# A fitted model's guesses for known or invented materials (not simulated directly)

With ML-r²SCAN, we obtain for Ag2SnSe2S (Cmc2_1) (T/K = 300) a median phonon mean free path for heat conduction of 7.3 nm.
Calculations on K2Sn2O3 (C2/m) (at 300 K) with ML-r²SCAN yield a median phonon mean free path for heat conduction of 17.1 nm.
With ML-r²SCAN, we obtain for indium antimonate (InSbO4) (C2/m) (T/K = 300) a median phonon mean free path for heat conduction of 70 nm.
With ML-r²SCAN, we obtain for barium platinate (BaPtO3) (Cmcm) (T/K = 300) a median phonon mean free path for heat conduction of 42 nm.
Calculations on thulium iridium oxide (TmIrO4) (P2/c) (T/K = 300) with ML-r²SCAN yield a median phonon mean free path for heat conduction of 24.3 nm.
With ML-r²SCAN, we obtain for CuAu7(SeO3)8 (P-1) (T/K = 300) a median phonon mean free path for heat conduction of 17.9 nm.
Calculations on sodium zinc rhodium fluoride (NaZnRhF6) (P-31c) (T/K = 300) with ML-r²SCAN yield a median phonon mean free path for heat conduction of 14.6 nm.
Calculations on HfF4 (P-31c) (at 300 K) with ML-r²SCAN yield a median phonon mean free path for heat conduction of 15.8 nm.